Estimated by a model fitted to DFT

When the Ca_Hf-Al_Hf complex in monoclinic ordered Hf0.5Zr0.5O2 in Pc (modeled as an ordered alloy) is calculated with surrogate DFT-HSE06, the binding energy of the complex (positive = bound) for (Al_Hf-Ca_Hf)′ from Al_Hf′ + Ca_Hf× is 1.22 eV. We ran surrogate DFT-HSE06 on the Nb_B-As_B complex in c-BN and found that its binding energy of the complex (positive = bound) for neutral pair from neutral constituents is 1.31 eV. We ran ML-predicted DFT-HSE06 on Re on Hf's site next to Ta on Hf's site in monoclinic HfO2 in P21/c and found that its binding energy of the complex (positive = bound) for (Re_Hf-Ta_Hf)•• from Re_Hf• + Ta_Hf• is -0.14 eV. When the O_i-P_N complex in wurtzite GaN in P6_3mc is calculated with surrogate DFT-HSE06, the binding energy of the complex (positive = bound) for (P_N-O_i)′′ from P_N× + O_i′′ is 0.18 eV.